{"compound": "TlSiSe3", "space_group": "P-31m", "method": "ML-r2SCAN", "Young's modulus of elasticity [GPa]": 24.6}
{"compound": "UZr2S", "space_group": "P1, No. 1", "method": "ML-r2SCAN", "Young's modulus of elasticity [GPa]": 135}